At the ML-HSE06 level, a (116)-oriented surface of Al$_2$GaAs$_3$ in I-4m2 (from the bulk band edges) shows an ionization energy of 5.6 eV.